compound & symmetry & theory & result \\
\hline
Sn3O & R32 & ML-r2SCAN, quasi-harmonic to first order & r2SCAN-calculated average linear thermal expansivity at T = 300 K 14.3 ×10⁻⁶ K⁻¹ \\
Mn$_{2}$C & Pbcn & ML-DFT-r2SCAN & average linear thermal expansion coefficient at 300 K 10.0 ×10⁻⁶ K⁻¹ \\
Ga$_{4}$InMg$_{3}$ & C2/c & ML-DFT-r2SCAN & average linear thermal expansion coefficient at 300 K 22.3 ×10⁻⁶ K⁻¹ \\
AgCd$_{2}$ZnY$_{8}$ & Imm2 & ML-r2SCAN, quasi-harmonic to first order & r2SCAN-calculated average linear thermal expansivity at T = 300 K 11.5 ×10⁻⁶ K⁻¹ \\
Zn$_{3}$BeSe$_{4}$ & R-3 & ML-r2SCAN, quasi-harmonic to first order & r2SCAN-calculated average linear thermal expansivity at T = 300 K 8.1 ×10⁻⁶ K⁻¹ \\
Na2NbSi4O11 & I4/m & ML-DFT-r2SCAN & average linear thermal expansion coefficient at 300 K 7.6 ×10⁻⁶ K⁻¹ \\
TiGaP$_{2}$ & C2/m & ML-DFT-r2SCAN & average linear thermal expansion coefficient at 300 K 11.3 ×10⁻⁶ K⁻¹ \\
palladium diarsenide (PdAs$_{2}$) & P2$_{1}$/c & ML-r2SCAN, quasi-harmonic to first order & r2SCAN-calculated average linear thermal expansivity at T = 300 K 7.9 ×10⁻⁶ K⁻¹ \\
La4Y12In3Si12Bi & P4/m & ML-r2SCAN, quasi-harmonic to first order & r2SCAN-calculated average linear thermal expansivity at T = 300 K 10.7 ×10⁻⁶ K⁻¹ \\
spinel magnesium cobaltite & - & ML-r2SCAN, quasi-harmonic to first order & r2SCAN-calculated average linear thermal expansivity at T = 300 K 4.7 ×10⁻⁶ K⁻¹ \\
Cs2KAlI6 & Cmc21 & ML-r2SCAN, quasi-harmonic to first order & r2SCAN-calculated average linear thermal expansivity at T = 300 K 32.6 ×10⁻⁶ K⁻¹ \\
Mg$_{6}$H$_{6}$C$_{11}$N$_{8}$O$_{7}$ & P1 & ML-DFT-r2SCAN & average linear thermal expansion coefficient at 300 K 9.9 ×10⁻⁶ K⁻¹ \\
Ti$_{8}$PN$_{7}$ & Pm-3 & ML-DFT-r2SCAN & average linear thermal expansion coefficient at 300 K 7.5 ×10⁻⁶ K⁻¹ \\
Ir$_{2}$Hf & C2/m & ML-r2SCAN, quasi-harmonic to first order & r2SCAN-calculated average linear thermal expansivity at T = 300 K 6.6 ×10⁻⁶ K⁻¹ \\
HfSc$_{3}$N & Pm-3m & ML-DFT-r2SCAN & average linear thermal expansion coefficient at 300 K 7.5 ×10⁻⁶ K⁻¹ \\
NiFeSi & P3m1 & ML-r2SCAN, quasi-harmonic to first order & r2SCAN-calculated average linear thermal expansivity at T = 300 K 12.0 ×10⁻⁶ K⁻¹ \\
Sn$_{2}$ZrO$_{6}$ & Cmmm & ML-r2SCAN, quasi-harmonic to first order & r2SCAN-calculated average linear thermal expansivity at T = 300 K 3.3 ×10⁻⁶ K⁻¹ \\
Zn$_{3}$Ca$_{4}$Ge & P4/mmm & ML-r2SCAN, quasi-harmonic to first order & r2SCAN-calculated average linear thermal expansivity at T = 300 K 20.3 ×10⁻⁶ K⁻¹ \\
TaZr$_{5}$C$_{4}$ & C2/m & ML-DFT-r2SCAN & average linear thermal expansion coefficient at 300 K 5.3 ×10⁻⁶ K⁻¹ \\
RuNa$_{6}$Cl$_{8}$ & Fm-3m & ML-r2SCAN, quasi-harmonic to first order & r2SCAN-calculated average linear thermal expansivity at T = 300 K 34.4 ×10⁻⁶ K⁻¹ \\
CoGe & Pmma & ML-DFT-r2SCAN & average linear thermal expansion coefficient at 300 K 11.8 ×10⁻⁶ K⁻¹ \\
Ta$_{5}$CN$_{4}$ & Amm2 & ML-r2SCAN, quasi-harmonic to first order & r2SCAN-calculated average linear thermal expansivity at T = 300 K 4.4 ×10⁻⁶ K⁻¹ \\
discandium carbide (Sc$_{2}$C) & R-3m & ML-r2SCAN+rVV10 & average linear thermal expansion coefficient at 300 K 7.2 ×10⁻⁶ K⁻¹ \\
MnW$_{3}$P$_{6}$O$_{24}$ & R3 & ML-r2SCAN+U & average linear thermal expansion coefficient at 300 K 6.6 ×10⁻⁶ K⁻¹ \\
Cu$_{4}$CrGeS$_{4}$O$_{5}$ & I4$_{1}$/amd & ML-r2SCAN, quasi-harmonic to first order & r2SCAN-calculated average linear thermal expansivity at T = 300 K 8.2 ×10⁻⁶ K⁻¹ \\
V$_{3}$WC$_{4}$ & Pm-3m & ML-DFT-r2SCAN & average linear thermal expansion coefficient at 300 K 7.4 ×10⁻⁶ K⁻¹ \\
CdAu & Fd-3m & ML-r2SCAN, quasi-harmonic to first order & r2SCAN-calculated average linear thermal expansivity at T = 300 K 20.8 ×10⁻⁶ K⁻¹ \\
ZrPb$_{3}$O$_{5}$ & P-1 & ML-r2SCAN+rVV10, quasi-harmonic to first order & r2SCAN-calculated average linear thermal expansivity at T = 300 K 9.0 ×10⁻⁶ K⁻¹ \\
CoNb$_{3}$ & Pm-3n & ML-r2SCAN, quasi-harmonic to first order & r2SCAN-calculated average linear thermal expansivity at T = 300 K 6.5 ×10⁻⁶ K⁻¹ \\
Ga$_{3}$Sr$_{3}$AsSi$_{2}$O$_{14}$ & Pmn2$_{1}$ & ML-DFT-r2SCAN & average linear thermal expansion coefficient at 300 K 7.2 ×10⁻⁶ K⁻¹ \\
InPd$_{2}$Sc & Fm-3m & ML-r2SCAN, quasi-harmonic to first order & r2SCAN-calculated average linear thermal expansivity at T = 300 K 14.6 ×10⁻⁶ K⁻¹ \\
U2Co3Si & P63/mmc & ML-DFT-r2SCAN & average linear thermal expansion coefficient at 300 K 9.9 ×10⁻⁶ K⁻¹ \\